Estimates, from a fitted model

For each compound: ML-estimated room-temperature thermal conductivity [W/m·K]; ML-estimated modulus of compression [GPa]
AsMnS3: 2.80 32
MnO6Pr3: 2.28 140
As3Ba2Mn2: 1.97 45
GaFe4Si12: 10.1 150
Sr6Al3As7: 1.37 48
Tb2Ga2GeO8: 2.73 150
Ba4S10Sn3: 0.88 40
rubidium copper trifluoride (RbCuF3): 2.03 49
Ge6Ho2Lu2O21Yb2: 3.61 150
H5LaO8S2: 1.75 37
Ga4NaPrSe8: 0.74 37
CdBiSeCl2: 0.59 38
Cl7Rb3Sn2: 0.51 14
RuO1.95C0.05: 19.3 280
LiS: 2.45 32
Gd2O5Sn: 3.35 140
IPt: 15.9 35
BrF6RbSr: 0.74 24
PRhSb: 14.1 150
Ru0.88Ir0.12Se2: 6.7 150
P6S20Se6W4Zn3: 2.58 26
Rb3S5SiTm: 0.73 26
YSbS: 14.4 76
NaTlS2: 1.00 28
C3N6Y2: 6.7 90
Cs2MgSnTe4: 0.53 14
Ag2SrY0.5In0.5F7: 0.68 66
Ga2Ge2S5: 2.30 32
Sc0.56Al0.44N: 10.4 200
Dy3NaSe7Si (P63, hexagonal): 0.78 59
KNa3Se2 (C2/m): 2.64 24
Fe0.89Ni0.11Se (P4/nmm): 2.45 36